Values estimated by a neural network for real and hypothetical materials.

ML-DFT (r2SCAN) run on CaLaZn₆ (space group I4/m) finished: reflectance at a wavelength of 550 nm = 63.3 %
ML-DFT (r2SCAN) run on YAu₂P₂ (space group P4/mmm) finished: reflectance at a wavelength of 550 nm = 46.9 %